SrSc2Ta2O9 [Cmc21], (110) surface, from the bulk band edges; ML-r²SCAN; IP 6.83 eV
C14H8Mn2N12W [P-1], (100) surface, from the bulk band edges; ML-HSE06; IP 5.97 eV